Surrogate-model predictions

Crystal; Symmetry; Case; Method; Migration barrier [eV]
Te1 Zn1; -; diffusion of Zn-site Si via Zn vacancies, q=0; ML-r2SCAN meta-GGA; 1.85
SiC; P63mc; Mn migration by the interstitial mechanism, 4H, charge 0; estimated r2SCAN meta-GGA; 2.47
Si; Fd-3m; Sc migration by the vacancy mechanism, diamond-cubic, on Si's site, paired with a vacancy of Si, charge -1; estimated HSE06 hybrid DFT; 2.13
monoclinic HfO2; -; diffusion of O-site I via O vacancies, q=+1; estimated r2SCAN meta-GGA; 3.2
zircon-type ZrSiO4; -; diffusion of O-site Te via O vacancies, q=+2; estimated HSE06 hybrid DFT; 3.29
hexagonal La2O3; -; Ga diffusing interstitially, q=-1; surrogate r2SCAN meta-GGA; 0.75
BeO; P63mc; Ta migration by the interstitial mechanism, wurtzite, charge +3; ML-predicted HSE06 hybrid DFT; 2.19
tetragonal ZrO2; -; Ru diffusing interstitially, q=+2; estimated r2SCAN meta-GGA; 2.44
Al1 N1; -; Ti diffusing interstitially, q=+3; ML-HSE06 hybrid DFT; 2.03
bixbyite Sc2O3; -; Pt diffusing interstitially, q=+2; ML-estimated HSE06 hybrid DFT; 1.89
ZnO; P63mc; As migration by the interstitial mechanism, wurtzite, charge +1; surrogate r2SCAN meta-GGA; 0.79
Y3Al5O12; Ia-3d; Ta migration by the interstitial mechanism, garnet, charge +5; ML-r2SCAN meta-GGA; 1.82
fluorite-type CaF2; -; Ga diffusing interstitially, q=+3; ML-estimated HSE06 hybrid DFT; 1.9